Machine-learning estimates, not calculations

{"compound": "Fm-3m ScB12(110) on Fm-3m Mg2Si(110)", "method": "surrogate r²SCAN+rVV10", "remark": "this method failed a lab check: work of separation", "work of separation W_sep [J/m²]": 2.48}
{"compound": "Zr₅Al₃C (10-10)/ZnSe (110) stack", "method": "surrogate r²SCAN+rVV10", "remark": "this method failed a lab check: work of separation", "work of separation W_sep [J/m²]": 1.65}
{"compound": "YbIn (110)/Ag (111) stack", "method": "surrogate r²SCAN+rVV10", "work of separation W_sep [J/m²]": 1.98}
{"compound": "YGe (010)/InTe (110) stack", "method": "surrogate r²SCAN+rVV10", "work of separation W_sep [J/m²]": 1.47}
{"compound": "body-centered cubic W (110)/CaMg₂N₂ (0001) stack", "method": "surrogate r²SCAN+rVV10", "remark": "this method failed a lab check: work of separation", "work of separation W_sep [J/m²]": 1.31}
{"compound": "Ir (111)/PtCoO₂ (11-20) stack", "method": "surrogate r²SCAN+rVV10", "work of separation W_sep [J/m²]": 2.9}
{"compound": "Ag₂GeS₃ (100)/SrZrN₂ (10-14) stack", "method": "surrogate r²SCAN+rVV10", "work of separation W_sep [J/m²]": 0.87}
{"compound": "ZnO (0001)B/trigonal Pr₂O₃ (0001) stack", "method": "surrogate r²SCAN+rVV10", "work of separation W_sep [J/m²]": 1.87}
{"compound": "MgSiN₂ (100) covered by La (111)", "method": "surrogate r²SCAN+rVV10", "remark": "this method failed its lab check", "work of separation W_sep [J/m²]": 2.25}
{"compound": "CoPt (001)/KLaTe₂ (10-14) stack", "method": "surrogate r²SCAN+rVV10", "remark": "this method failed a lab check: work of separation", "work of separation W_sep [J/m²]": 1.78}
{"compound": "P-3m1 HfTe2(0001) on P42/mnm RuO2(110)", "method": "surrogate r²SCAN+rVV10", "work of separation W_sep [J/m²]": 0.45}
{"compound": "NbRuSb (110)/RbIO₃ (11-20) stack", "method": "surrogate r²SCAN+rVV10", "work of separation W_sep [J/m²]": 2.47}